Learned estimates of DFT results for materials that may not exist:

## CsRbSnSe3 [C2/m, no. 12], antisite selenium on the tin sublattice (SeSn), in the growth environment that most promotes this defect
ML-r2SCAN+rVV10 with HSE06 band edges results
remark: further charges may be stable
midgap formation energy: 1.0 eV

## C11H6AtTe4O3Re [P-1, no. 2]
ML-r2SCAN+rVV10 results
average electron effective mass: 2.3 m₀

## I-43d Y2C3(100) deposited on P4/nmm BiOCl(001)
ML-r2SCAN+rVV10 with HSE06 band edges results
remark: this method failed a lab check
barrier height ΦBn: -0.3 eV

## Cs2Li2AlInNi2O8 [P21/c]
ML-r2SCAN+U results
shear modulus G: 31 GPa

## ScCoSn [P-62m, no. 189]
ML-r2SCAN meta-GGA results
K0: 101 GPa

## LiNd(SeO4)2 [P21, no. 4], interstitial oxygen (O_i)
ML-r2SCAN with HSE06 band edges results
remark: further charges may be stable; 4f levels left out
(0/+) defect level above the top of the valence band: 2.1 eV

## InTeS [Cmcm, no. 63]
ML-r2SCAN+rVV10 results
formation enthalpy: -0.4 eV atom⁻¹

## Tl(0001)/BaO(001)
ML-r2SCAN+rVV10 with HSE06 band edges results
barrier height ΦBn: 1.4 eV

## interface between ScPt3 and Si(110), with F segregation
ML-r2SCAN with HSE06 band edges results
remark: this method failed a lab check
barrier height ΦBn: 0.6 eV

## Ti9GaFe3Si2Ge2 [R3m, no. 160]
ML-r2SCAN meta-GGA results
formation enthalpy: -0.5 eV atom⁻¹

## Sc2GaFePt2 [Pnma, no. 62]
ML-r2SCAN meta-GGA results
remark: without LO-TO splitting
highest phonon wavenumber at q = 0 (without LO–TO splitting): 279 cm^-1

## TiNBr(101) surface [Pmmn, no. 59]
ML-DFT (PBEsol) results
surface energy γ: 0.3 J m⁻²

## amorphous Ge12Sb8Te80
an ML model of a learned potential results
ρ: 5.7 g/cc

## Cs9Mo5W4Se21(051) surface [C2, no. 5]
ML-r2SCAN+rVV10 results
IP: 3.5 eV

## AuPb2 on ZnO(10-10)
ML-r2SCAN meta-GGA results
interfacial energy per unit area (γ_int): 0.9 J m⁻²

## Sc4Cu3Ga [P3112]
ML-r2SCAN meta-GGA results
formation enthalpy: -0.3 eV atom⁻¹

## GaSb/GaSb0.5As0.5 interface, pseudomorphic on GaSb(001)
ML-HSE06 + SOC results
remark: this method failed a lab check
ΔEv (GaSb relative to GaAs0.5Sb0.5): 0.1 eV

## HfRu2NbO [P4/mmm, no. 123]
ML-r2SCAN meta-GGA results
formation enthalpy: -1.1 eV atom⁻¹

## CaZnSi2O6 [C2/c, no. 15]
ML-r2SCAN meta-GGA results
mh*: 3 m₀

## interface between Ca5Si3 and c-BN(110)
ML-r2SCAN with HSE06 band edges results
remark: this method failed a lab check
barrier height ΦBn: 2.1 eV

## ThZr2O6 [C2/m, no. 12]
ML-r2SCAN meta-GGA results
optical permittivity ε_opt: 4.2

## V2AgTe2Pd2O13 [Pbcm, no. 57]
ML-r2SCAN meta-GGA results
formation enthalpy: -1.3 eV atom⁻¹

## Ba3Y3Tl3TeO15 [P1, no. 1]
ML-r2SCAN meta-GGA results
remark: without LO-TO splitting
highest phonon wavenumber at q = 0 (without LO–TO splitting): 685 cm^-1

## La2MgO4 [Imm2, no. 44], v_Mg migration, ion charge: 2, path: the easiest
ML-r2SCAN on a learned potential's paths results
diffusion barrier: 2.2 eV